Within ML-r²SCAN, La2Zn7Ga4Rh2 [Immm, #71] is found to have a L* value of 80.1.

SbAl2 [P-3m1, #164] was studied in ML-r²SCAN, where its L* value equals 88.2.

Within ML-r²SCAN, Y2Ti8Zn6FePt5 [I-4m2, #119] is found to have a L* value of 78.3.

Within ML-r²SCAN, MoTcAlB2 [Cmcm, #63] is found to have a L* value of 75.1.

trichromium silicide [Cmcm, #63] was studied in ML-r²SCAN, where its L* value equals 78.9.

Within ML-r²SCAN, AlCo2IrGa4 [Pm, #6] is found to have a L* value of 75.9.

Within ML-r²SCAN, Sr2NiIn2 [C2/m, #12] is found to have a L* value of 79.7.

Ca7Co2Sc2 [Cmmm] was studied in ML-r²SCAN, where its L* value equals 80.9.

Within ML-r²SCAN, CaLa7Y4 [P-1, #2] is found to have a L* value of 84.2.

Within ML-r²SCAN, V3GeC2 [P-1, #2] is found to have a L* value of 76.1.

Within ML-r²SCAN, YSr4Sn15 [P21] is found to have a L* value of 88.0.

Mn2CuAl [P4mm, #99] was studied in ML-r²SCAN, where its L* value equals 77.1.

WZrCu4Ga2 [P-6m2] was studied in ML-r²SCAN, where its L* value equals 76.6.

Hf3Zr10U5C12 [I4mm, #107] was studied in ML-r²SCAN, where its L* value equals 72.8.

La3Pd2Ga9 [Immm, #71] was studied in ML-r²SCAN, where its L* value equals 81.6.

SrTbCu4Al2 [P-6m2] was studied in ML-r²SCAN, where its L* value equals 79.6.

Within ML-r²SCAN, Hf2ZnAl2 [C2/m] is found to have a L* value of 75.3.

Within ML-r²SCAN, Y3Lu3Cr6Si10 [P4/mmm, #123] is found to have a L* value of 74.9.

Ag2TiGa4 [Immm, #71] was studied in ML-r²SCAN, where its L* value equals 81.4.

Within ML-r²SCAN, SrTi9Zn2 [I41/amd, #141] is found to have a L* value of 79.5.

Within ML-r²SCAN, BaSr2Ga2Al3 [P63/mmc] is found to have a L* value of 78.0.

YErCu10Pt3 [P4mm] was studied in ML-r²SCAN, where its L* value equals 80.4.

Within ML-r²SCAN, Sr2CeIn2Si6Au4 [Imm2, #44] is found to have a L* value of 76.8.

Mo3O [P4/mmm, #123] was studied in ML-r²SCAN, where its L* value equals 80.4.